## HfThCN4 (P2)
ML-r²SCAN results
electronic contribution to the dielectric constant from r2SCAN: 6.63

## Ta2In2PSF15 (R-3, #148)
ML-r²SCAN results
electronic contribution to the dielectric constant from r2SCAN: 2.56

## Al2Ni4SeS6 (P-4m2, #115)
ML-r²SCAN results
electronic contribution to the dielectric constant from r2SCAN: 8.9

## K4Co3Cu3B4O14 (R3m, #160)
ML-HSE06 results
ion-clamped dielectric constant: 2.90

## La2CCl2 (P-3m1)
ML-r2SCAN and r2SCAN+rVV10 results
ion-clamped dielectric constant: 6.69

## Ra2FeH6 (Fm-3m, #225)
ML-HSE06 results
ion-clamped dielectric constant: 3.93

## Dy2GaFeO6 (P21/c)
ML-HSE06 results
ion-clamped dielectric constant: 4.49

## Zr3TeO8 (Pca2_1, #29)
ML-HSE06, on the structure from r2SCAN+U results
ion-clamped dielectric constant: 4.66

## Cu3AsS3 (P2_13, #198)
ML-r²SCAN results
ion-clamped dielectric constant: 9.4

## Cs2NaS4 (Pnma)
ML-r²SCAN results
electronic contribution to the dielectric constant from r2SCAN: 3.51

## HfMgZn2Ge2N6 (P6_3/mmc, #194)
ML-r2SCANh results
ion-clamped dielectric constant: 5.68

## Na3ErI6 (C2, #5)
ML-HSE06 results
ion-clamped dielectric constant: 3.39

## ErAlO3 (P2, #3)
ML-r2SCANh results
ion-clamped dielectric constant: 3.64

## Ba3OS2 (C2/c, #15)
ML-HSE06 results
ion-clamped dielectric constant: 4.13

## Sr5Te4Se (Immm)
ML-r2SCAN and r2SCAN+rVV10 results
ion-clamped dielectric constant: 5.24

## C8H12MnN2O4S (Pmc2_1, #26)
ML-HSE06 results
ion-clamped dielectric constant: 2.64

## KYMnO4 (Pbcm, #57)
ML-r2SCAN and HSE06 results
ion-clamped dielectric constant: 4.34

## BaAgTaSe4 (P2_1/m, #11)
ML-HSE06 results
ion-clamped dielectric constant: 5.79

## CuSr(CN2)2 (P2_1/m, #11)
ML-HSE06 results
ion-clamped dielectric constant: 3.79

## La3ScO6 (Ia-3)
ML-r²SCAN results
electronic contribution to the dielectric constant from r2SCAN: 4.14

## Ag2(NH3)(N5)2 (P2_1/c, #14)
ML-r2SCANh results
ion-clamped dielectric constant: 3.12

## BaSrTeSe (R3m)
ML-HSE06 results
ion-clamped dielectric constant: 5.04

## Cs2Ti6O13 (C2/m)
ML-r²SCAN results
ion-clamped dielectric constant: 4.66

## Ca2PdO3 (Immm, #71)
ML-HSE06, on the structure from r2SCAN results
ion-clamped dielectric constant: 4.55